Surrogate-model predictions

monoclinic HfO2, first-neighbour pair formed by interstitial N and La on the Hf sublattice by ML-predicted HSE06 (remark: shallow levels aren't counted) → +3/+2 level, VBM-referenced 0.31 eV